Surrogate-model predictions

compound  space group  case  method  remark  result
cubic carbon  Fd-3m  complex formed by a substitutional aluminum impurity and potassium at an interstitial site  ML-estimated HSE  shallow levels aren't counted  (+1/0) donor level above the valence band 0.48 eV
2H-WS2  P63/mmc  vacancy of W next to interstitial K  ML-predicted HSE  shallow levels aren't counted  acceptor ionization energy (0/-1) 0.28 eV